Tb2Y4Ga2RhO (R3m); ML-DFT (r2SCAN); characteristic Debye temperature Θ 286 K